Surrogate-model predictions

Task: estimate the estimated r2SCAN+rVV10 result for cubic CdF<sub>2</sub>(110) covered by perovskite GdGaO<sub>3</sub>(001).
Answer: ideal work of separation 1.8 J/m^2

Q: What does estimated r2SCAN+rVV10 give for cubic TiN(100) covered by tetragonal CrO<sub>2</sub>(100)?
A: The ideal work of separation is 2.97 J/m^2.

Task: estimate the estimated r2SCAN+rVV10 result for hexagonal NiAs(10-10) covered by tetragonal Mo<sub>3</sub>B<sub>2</sub>(201).
Answer: ideal work of separation 2.64 J/m^2

Q: What does estimated r2SCAN+rVV10 give for tetragonal TiAl<sub>3</sub>(001) covered by β-Mo<sub>2</sub>N(001)?
A: The ideal work of separation is 3.71 J/m^2.

Q: What does estimated r2SCAN+rVV10 give for cubic KCl(100) covered by cubic YH<sub>2</sub>(110) (remark: this method failed a lab check: work of separation)?
A: The ideal work of separation is 0.42 J/m^2.

Q: What does estimated r2SCAN+rVV10 give for Pm-3m TmIn3(110) on P63/mmc VP(10-10)?
A: The ideal work of separation is 1.91 J/m^2.

Q: What does estimated r2SCAN+rVV10 give for β-MoTe<sub>2</sub>(001) covered by cubic LaPd<sub>3</sub>(100)?
A: The ideal work of separation is 1.36 J/m^2.

Q: What does estimated r2SCAN+rVV10 give for CaFe2O4-type SrY<sub>2</sub>O<sub>4</sub>(101) covered by cubic Ge(111)?
A: The ideal work of separation is 1.33 J/m^2.

Task: estimate the estimated r2SCAN+rVV10 result for cubic TlBr(110) covered by perovskite CaSnO<sub>3</sub>(010).
Answer: ideal work of separation 0.8 J/m^2

Task: estimate the estimated r2SCAN+rVV10 result for rhombohedral SrSn<sub>2</sub>As<sub>2</sub>(0001) covered by hexagonal Ti(10-10).
Answer: ideal work of separation 2.31 J/m^2

Task: estimate the estimated r2SCAN+rVV10 result for Cmcm HfSi2(010) on Im-3m Cr(100).
Answer: ideal work of separation 3.99 J/m^2

Q: What does estimated r2SCAN+rVV10 give for fcc Au(111) covered by cubic V<sub>3</sub>Sb(110)?
A: The ideal work of separation is 4.14 J/m^2.

Q: What does estimated r2SCAN+rVV10 give for cubic SrS(100) covered by tetragonal MnPd(110) (remark: this method failed a lab check: work of separation)?
A: The ideal work of separation is 0.86 J/m^2.

Task: estimate the estimated r2SCAN+rVV10 result for monoclinic TaSb<sub>2</sub>(20-1) covered by fluorite-type DyH<sub>2</sub>(111).
Answer: ideal work of separation 1.64 J/m^2

Q: What does estimated r2SCAN+rVV10 give for P21/c Pd7Se2(100) on I4/mcm TiSb2(112)?
A: The ideal work of separation is 2.61 J/m^2.

Q: What does estimated r2SCAN+rVV10 give for cubic PbS(111) covered by C15 MgCu<sub>2</sub>(111) (remark: this method failed a lab check: work of separation)?
A: The ideal work of separation is 1.61 J/m^2.

Task: estimate the estimated r2SCAN+rVV10 result for P-6m2 ZrTe(10-11) on Pm-3m HoRh(100).
Answer: ideal work of separation 3.23 J/m^2

Task: estimate the estimated r2SCAN+rVV10 result for tetragonal Ba<sub>2</sub>PbO<sub>4</sub>(001) covered by cubic HfN(100) (remark: this method failed a lab check: work of separation).
Answer: ideal work of separation 3.19 J/m^2

Q: What does estimated r2SCAN+rVV10 give for R-3m Pt3Te4(0001) on P63mc GaN(10-10) (remark: this method failed a lab check: work of separation)?
A: The ideal work of separation is 0.58 J/m^2.

Q: What does estimated r2SCAN+rVV10 give for palmierite-type Ba<sub>3</sub>P<sub>2</sub>O<sub>8</sub>(0001) covered by rhombohedral NaBiO<sub>3</sub>(0001)?
A: The ideal work of separation is 0.93 J/m^2.

Task: estimate the estimated r2SCAN+rVV10 result for I4/mmm WSi2(110) on Pm-3m YbIn(111).
Answer: ideal work of separation 2.45 J/m^2

Q: What does estimated r2SCAN+rVV10 give for tetragonal NiF<sub>2</sub>(100) covered by trigonal TiSe<sub>2</sub>(0001) (remark: this method failed a lab check: work of separation)?
A: The ideal work of separation is 0.3 J/m^2.

Task: estimate the estimated r2SCAN+rVV10 result for cubic ScAl<sub>3</sub>(110) covered by tetragonal Cr<sub>5</sub>B<sub>3</sub>(101).
Answer: ideal work of separation 3.88 J/m^2

Q: What does estimated r2SCAN+rVV10 give for Fddd InOF(100) on I-42d CuGaSe2(110)?
A: The ideal work of separation is 1.04 J/m^2.

Q: What does estimated r2SCAN+rVV10 give for the corundum-structured Al<sub>2</sub>O<sub>3</sub>(01−12)/La(111) interface (remark: this method failed a lab check: a work of adhesion's change between two substrates)?
A: The ideal work of separation is 1.57 J/m^2.

Q: What does estimated r2SCAN+rVV10 give for B2 TbMg(100) covered by CsCl-type TmTl(100)?
A: The ideal work of separation is 3.13 J/m^2.

Q: What does estimated r2SCAN+rVV10 give for P213 PdGa(100) on P63/mmc Ti2InN(0001)?
A: The ideal work of separation is 3.79 J/m^2.

Q: What does estimated r2SCAN+rVV10 give for cubic ZrN(100) covered by orthorhombic YGe(010)?
A: The ideal work of separation is 1.66 J/m^2.

Q: What does estimated r2SCAN+rVV10 give for A15 Nb<sub>3</sub>Te(100) covered by hexagonal WC(10-11)?
A: The ideal work of separation is 4.23 J/m^2.

Task: estimate the estimated r2SCAN+rVV10 result for orthorhombic OsP<sub>2</sub>(001) covered by D03 LaMg<sub>3</sub>(111) (remark: this method failed a lab check: work of separation).
Answer: ideal work of separation 3.4 J/m^2

Task: estimate the estimated r2SCAN+rVV10 result for α-W(110) covered by cubic VH<sub>2</sub>(111).
Answer: ideal work of separation 4.64 J/m^2

Q: What does estimated r2SCAN+rVV10 give for Pna21 CdP2(010) on Pca21 ZrO2(100)?
A: The ideal work of separation is 0.62 J/m^2.